Surrogate-model predictions

film of ZrSe₂(0001) [P-3m1] on CuInS₂(101) [I-42d] by ML-estimated r2SCAN+rVV10 -> W_sep 0.25 J m⁻²
film of VNi₃(112) [I4/mmm] on Sb₂Te₃(0001) [R-3m] by ML-estimated r2SCAN+rVV10 (remark: this method failed a lab check: work of separation) -> W_sep 1.79 J m⁻²
Im-3m Mo(111) on P63mc ZnS(0001)B by ML-estimated r2SCAN+rVV10 (remark: this method failed a lab check: work of separation) -> W_sep 2.34 J m⁻²
film of RuSb₂(010) [Pnnm] on HfO₂(111) [Fm-3m] by ML-estimated r2SCAN+rVV10 -> W_sep 0.45 J m⁻²